Estimates, from a fitted model

# ML-estimated volume per atom [Å³ per atom]; ML-estimated enthalpy of formation from the elements [eV/atom]
SrNa2V2AlO8 | 13.1, -2.8
H₁₂C₅KBrO | 10.5, -0.35
K₃BiSb₂Se₆O₂₄ | 15.5, -1.2
MnC₁₂Cl₂N₄ | 17.0, 0.14
Tm₃Sn₅Rh₃ | 21, -0.80
K₄SrI₂C₅NO | 25, -0.9
Zr₂FeAl₄Ge₂ | 16.5, -0.60
Pr₄AlGe₄Ru₂ | 22, -0.8